Cu2LiAsS4 (I-42m), neutral S vacancy defect, at the S-rich extreme by ML-r2SCAN+rVV10 => formation energy 1.24 eV
BiScS3 (R3c), neutral S vacancy, S-rich by ML-r²SCAN => formation energy 2.36 eV
BF3 (Cmcm), neutral B vacancy defect, at the B-rich extreme by ML-r²SCAN => formation energy 13.12 eV
ZrGeO4 (I41/a), neutral Zr vacancy defect, at the Zr-rich extreme by ML-r²SCAN => formation energy 16.49 eV
Li2MnTeO6 (P-31c), neutral O vacancy, O-rich by ML-r2SCAN+rVV10 => formation energy 3.04 eV
BaNi2BiSb (P21/m), neutral Ba vacancy, Ba-rich by ML-r2SCAN+rVV10 => formation energy 3.80 eV
Sc2Ge5 (C2/m), neutral Sc vacancy defect, at the Sc-rich extreme by ML-r²SCAN => formation energy 3.17 eV
PbSc2O4 (Pbcn), neutral O vacancy, O-rich by ML-r²SCAN => formation energy 5.38 eV